Surrogate-model predictions

According to ML-HSE06, the first-neighbour pair formed by Ca substituting for Ga and La on the Ga sublattice in wurtzite GaN (remark: shallow levels aren't counted) has an energy of the 0/-1 transition below the conduction band bottom of 2.46 eV.